# Learned estimates of DFT results for real and hypothetical materials (not calculations)

ML-DFT (r2SCAN) gives Al2 Fe1 Pt8 in Immm a rms Fermi velocity of 3.6 ×10⁵ m/s.
ML-DFT (r2SCAN) gives Zr2Ru5SnP2 in P4/mbm a rms Fermi velocity of 3.8 ×10⁵ m/s.
ML-DFT (r2SCAN) gives Cu1 In1 Ir3 in R3m a rms Fermi velocity of 4.9 ×10⁵ m/s.
ML-DFT (r2SCAN) gives Pd5AuSi in P4/mmm a rms Fermi velocity of 7.0 ×10⁵ m/s.
ML-DFT (r2SCAN) predicts that Cr1 Te1 Zr4 in C2/m has a rms Fermi velocity of 2.6 ×10⁵ m/s.
ML-DFT (r2SCAN) predicts that Ag2 Mg3 Rh1 Ta3 in P6₃/mmc has a rms Fermi velocity of 3.8 ×10⁵ m/s.
ML-DFT (r2SCAN) predicts that Al2 Co2 In5 Sn2 in Fmm2 has a rms Fermi velocity of 5.3 ×10⁵ m/s.
ML-DFT (r2SCAN) predicts that Ca2Au3In5 in Cmc21 has a rms Fermi velocity of 6.0 ×10⁵ m/s.
ML-DFT (r2SCAN) gives Ag21 In3 Pd2 Sc1 Sr6 in P6₃mc a rms Fermi velocity of 4.4 ×10⁵ m/s.
ML-DFT (r2SCAN) predicts that Ba3 Pd4 Si4 in Pmmm has a rms Fermi velocity of 4.4 ×10⁵ m/s.
ML-DFT (r2SCAN) gives SiZn7Cu4 in P-3m1 a rms Fermi velocity of 10 ×10⁵ m/s.
ML-DFT (r2SCAN) gives N1 P3 in Pmmn a rms Fermi velocity of 4.1 ×10⁵ m/s.